Crystal	Symmetry	Functional	Static relative permittivity
BLi3Se3	Pnma	ML-r²SCAN	6.8
In2NdNi2PS18Y6	Cm	ML-r²SCAN and HSE06	14.6
B4DyIn3O12	R32	ML-r²SCAN	11.9
gadolinium tantalate (GdTaO4)	C2/c	ML-r²SCAN and HSE06	19.0
B3Ge2Mg3O13Sc	C2/m	ML-r²SCAN	10.0
Br2Sc	C2/m	ML-r²SCAN+U+rVV10 and HSE06	7.7
OsTeZr	F-43m	ML-r²SCAN and r²SCAN+rVV10	25.2
AcBa3Hf3O18Sc3Y2	P-1	ML-r²SCAN	31.7
CuLiSe3Th	Cmcm	ML-r²SCAN	15.0
Mg12O2Se5Te5	R3	ML-r²SCAN	9.4
H3NY2	Fdd2	ML-r²SCAN	16.9
BaCl2·2H2O	C2/c	ML-r²SCAN and r²SCAN+rVV10	7.5
Y2ZnS4	P-31m	ML-r²SCAN	13.5
B2S2Se	I41md	ML-r²SCAN	7.2
Fe2O4Sr	Pbcn	ML-r²SCAN	15.4
La5O12Rh2	C2/m	ML-r²SCAN	21.1